However they are worded, all statements below give machine-learned estimates of the named method's results, not calculations or measurements. Some random noise has been added.

The estimated HSE06 number for the binding energy (neutral pair relative to its separate neutral parts, positive if bound) of the Hf monovacancy paired with Re on the Hf sublattice at nearest-neighbour distance in polar orthorhombic HfO2 is 2.80 eV.
For Mn at an interstitial site and the Pt interstitial on neighbouring sites in SiGe (remark: all defects neutral), the estimated HSE06 defect-pair binding energy is 0.9 eV.
Applied to the Pt(111)/LaInO3(001) (orthorhombic perovskite structure) junction incorporating 7.2 N atoms per square nanometre (remark: this method failed a lab check: a work of adhesion's change between two substrates), estimated r2SCAN+rVV10 gives the relaxed interfacial work of separation as about 0.7 J/m2.
The interfacial work of separation for the interface between In(101) and β-YF3-type YF3(111) containing S at a coverage of 3/4 ML (remark: this method failed a lab check: a work of adhesion's change between two substrates), according to estimated r2SCAN+rVV10, is about 0.2 J/m².
In this work, the work of separation (relaxed, with the impurity staying on whichever surface gives the lower energy) for CuPd(110) bonded to ZnGa2O4(001) (spinel structure) with 5.8 atoms of C per square nanometre in between (remark: not checked against measurements) at the estimated r2SCAN level is 0.58 J/m2.
Entry for the W(110)-on-rutile-type IrO2(100) interface carrying H impurities at 1.2e15 cm⁻² (remark: not checked against measurements): estimated r2SCAN relaxed work of separation (impurity left on the energetically preferred surface) = about 2.8 J/m2.
At the estimated r2SCAN+rVV10 level, the relaxed work of separation (cost per unit area of detaching the film, with the impurity on the more favourable face) for the W(110)/Y2SiO5(-111) (X2 oxyorthosilicate structure) junction incorporating Al at 7.9 atoms per nm² (remark: this method failed a lab check: a work of adhesion's change between two substrates) is 1.9 J/m².
